Crystal, Space group, System, Theory, Remark, Result
LaTm3SiS7, P21/m, -, ML-r²SCAN, without LO-TO splitting, highest-frequency Γ mode without LO–TO splitting 496 cm⁻¹
rhombohedral Pb2AcPaS6, R3, -, ML-r²SCAN+rVV10, -, enthalpy of formation -1.48 eV atom⁻¹
K2Li2FeO4, Ima2, -, ML-r²SCAN+U, -, electron band mass 14.2 m0
Sr5PdGa2, I4/mcm, -, ML-r²SCAN, -, bare plasma frequency ω_pl 1.97 eV
titanium nitride (110)/1L molybdenum disulfide, -, -, ML-r²SCAN+rVV10, -, work of separation without relaxation 1.31 J m-2
interface between thallium(0001) and tantalum monoboride (111), -, -, ML-r²SCAN+rVV10, this method failed a lab check, separation work 1.68 J m-2
cubic titanium nitride (100)/rhombohedral boron subphosphide (10-11), -, -, ML-r²SCAN+rVV10 with HSE06 band edges, this method failed a lab check, n-type Schottky barrier height 1.70 eV
tetragonal KMnSe2, I-4m2, (110)-oriented surface, ML-r²SCAN, -, E_vac − E_F 4.49 eV
tetragonal Nb5C4N, I4/m, (310)-oriented surface, ML-RPBE, -, N adsorption energy (RPBE) 0.16 eV
orthorhombic zinc aluminate (ZnAl2O4), Imma, (103)-oriented surface, ML-r²SCAN, -, ionization potential (IP) 6.12 eV
interface between Ca2In and CdZnTe2(001), -, -, ML-r²SCAN with HSE06 band edges, this method failed a lab check, n-type Schottky barrier height 0.00 eV
triclinic Mg7Al8PbO8N8, P1, -, ML-HSE06, -, enthalpy of formation -1.92 eV atom⁻¹
amorphous Zn0.54Ga0.22W0.16Si0.08O1.51, -, -, ML-r²SCAN+rVV10, a learned potential made the glass, dens. 5.50 g cm⁻³
amorphous Zr0.55Ti0.36Si0.09, -, -, ML-r²SCAN, a learned potential made the glass; the modulus is about 15% above a fully relaxed glass's, Young's modulus 83 GPa
rhombohedral tin sesquioxide (Sn2O3), R-3, S_O, ML-r²SCAN+rVV10 with HSE06 band edges, further charges may be stable, (0/+1) CTL above the VBM 0.10 eV
hexagonal BaRh3Ca2, P6/mmm, "neutral V_Rh, at the Rh-rich extreme", ML-r²SCAN, -, defect formation energy 0.69 eV